Estimates, from a fitted model

# ML-estimated electronic dielectric constant; ML-estimated isotropic shear modulus [GPa]
Ca$_{3}$MgNb$_{2}$O$_{9}$ is 4.2 81
K$_{2}$O$_{0.95}$Cu$_{0.05}$ is 2.9 12.9
RbS$_{3}$ is 4.1 7.4
MgZn$_{3}$Ga$_{2}$Te$_{7}$ is 7.7 19.5
Bi$_{6}$MoO$_{12}$ is 6.0 30.3
Cs2CaV2O7 is 3.2 20.0
PbZr0.26Ti0.74O3 is 5.8 42.6
ErFe4P12 is 20 121
DyZn$_{3}$As$_{3}$ is 13 40.4
RbLi2Zn2P5O16 is 2.4 28.5
InPSe2O8 is 3.3 23.5
K$_{2.96}$Na$_{0.04}$P (P6$_{3}$/mmc, hexagonal) is 5.7 6.9
Rb$_{3}$As$_{5}$O$_{9}$ is 2.9 10.0
Cd$_{3}$GaP$_{3}$ is 11 29.4
RbAl(MoO4)2 is 3.1 21.2
MnTeCoO$_{6}$ is 5.5 79
Ta$_{2}$NiPb$_{3}$O$_{9}$ is 5.8 61
Pr$_{4}$W$_{2}$Se$_{7}$S$_{3}$ is 9 32.3
TbInS$_{3}$ (Pnma, orthorhombic) is 7.3 31.7
La$_{0.98}$Bi$_{0.02}$AlO$_{3}$ is 4.5 108
LuTiO$_{3}$ is 4.4 75
ErNbO4 is 4.6 67
molybdenum trisulphide is 9 23.0
Mn$_{3}$P$_{2}$N$_{2}$F$_{10}$ is 2.1 21.4
LaAl$_{0.9}$Y$_{0.1}$O$_{3}$ is 4.4 104
Li$_{2}$S$_{5}$ is 4.8 11.4
magnesium germanium diphosphide is 8 32.9
Pm$_{2}$Se$_{3}$ is 9 34.1
LaKV$_{4}$O$_{12}$ (P2$_{1}$/c, monoclinic) is 3.9 23.8
H$_{2}$BaCr$_{2}$O$_{8}$ is 3.7 15.7
NaGaS$_{2}$ is 4.2 14.7
S$_{0.97}$Se$_{0.03}$ is 4.8 6.1